Surrogate-model predictions

With surrogate HSE06, we obtain for Ga substituting for Si next to a Sc atom occupying a Si site in α-quartz SiO2 [P3221] a complex binding energy for total charge -1 of 0.66 eV.

With ML-estimated HSE06, we obtain for a nearest-neighbor pair of an extra, interstitial Li atom and P at a C site in 4H-SiC a Fermi-level-dependent binding energy at the valence band's top of -0.28 eV.